Approximate values from a learned model

ML-r²SCAN run on TaZrAs(001) (I4/mmm, No. 139) finished: work function = 2.9 eV
ML-r²SCAN run on AgInS2 (R-3m), (0001) surface finished: work function = 4.6 eV
ML-r²SCAN run on Co21Zr2B6(331) (Fm-3m, No. 225) finished: work function = 4.3 eV
ML-r²SCAN run on Ag2Ni3(001) (P4/nmm, No. 129) finished: work function = 4.3 eV